Machine-learning estimates, not calculations

compound, symmetry, system, functional, migration barrier [eV]
HfZrO4, Pc, "Ta migration by the interstitial mechanism, ordered ferroelectric, charge +5", ML-r²SCAN, 2.47
SiC, P63mc, "S migration by the interstitial mechanism, 4H, charge +1", surrogate r²SCAN, 2.19
rutile germanium dioxide, P42/mnm, "selenium interstitial migration, q = 0", ML-estimated HSE06, 0.9
rock-salt magnesium oxide, Fm-3m, "manganese interstitial migration, q = 0", ML-estimated r²SCAN, 0.27
β-gallium oxide, C2/m, "palladium interstitial migration, q = +2", ML-HSE06, 0.95
ordered crystalline IGZO, P2/m, "silicon interstitial migration, q = 0", estimated r²SCAN, 0.84
diamond-cubic carbon, Fd-3m, "boron interstitial migration, q = 0", ML-r²SCAN, 1.51
GaAs, F-43m, "Hf migration by the interstitial mechanism, zinc-blende, charge +1", surrogate HSE06, 2.04
zinc-blende boron arsenide, F-43m, "V_B-mediated Mn_B diffusion, q = 0", ML-r²SCAN, 3.39
zinc-blende ZnSe, F-43m, "platinum interstitial migration, q = 0", ML-predicted r²SCAN, 0.68
zinc-blende ZnTe, F-43m, "iron interstitial migration, q = +1", ML-estimated r²SCAN, 0.4
HfO2, P21/c, "Fe migration by the interstitial mechanism, monoclinic, charge +3", ML-r²SCAN, 3.3
rock-salt zirconium nitride, Fm-3m, V_N-mediated Re_N diffusion, ML-estimated r²SCAN, 4.02
α-quartz silica, P3221, "selenium interstitial migration, q = -2", estimated r²SCAN, 0.6
BeO, P63mc, "Pd migration by the interstitial mechanism, wurtzite, charge +2", ML-HSE06, 1.29
tetragonal zirconia, P42/nmc, "V_O-mediated Se_O diffusion, q = 0", surrogate r²SCAN, 2.6
AlAs, F-43m, "Ga migration by the interstitial mechanism, zinc-blende, charge +1", estimated HSE06, 1.18
In2O3, Ia-3, "W migration by the interstitial mechanism, bixbyite, charge +3", ML-r²SCAN, 1.73
corundum alumina, R-3c, "cobalt interstitial migration, q = 0", ML-estimated r²SCAN, 1.76
orthorhombic yttrium fluoride, Pnma, "nitrogen interstitial migration, q = +1", estimated r²SCAN, 0.96
diamond-cubic silicon, Fd-3m, "V_Si-mediated I_Si diffusion, q = +2", estimated r²SCAN, 1.95
zinc-blende boron nitride, F-43m, "gold interstitial migration, q = +1", ML-predicted r²SCAN, 1.63
zircon-type ZrSiO4, I41/amd, "cadmium interstitial migration, q = +2", ML-r²SCAN, 0.17
wurtzite zinc oxide, P63mc, "iron interstitial migration, q = +1", estimated HSE06, 0.48
GaSb, F-43m, "Ti migration by the vacancy mechanism, zinc-blende, on Ga's site, paired with a vacancy of Ga, charge 0", surrogate HSE06, 1.77
bixbyite scandium oxide, Ia-3, "antimony interstitial migration, q = +1", estimated r²SCAN, 1.23
LiTaO3, R3c, "Ge migration by the interstitial mechanism, rhombohedral, charge -2", ML-r²SCAN, 0.93